Estimated by a model fitted to DFT

| formula | method | work per unit area to separate the interface into two free surfaces [J/m2] |
|---|---|---|
| Rh(111)/Nb(100) | ML-predicted r²SCAN+rVV10 | 5.3 |
| Mg(0001)/NbAs2(20-1) | ML-predicted r²SCAN+rVV10 | 1.9 |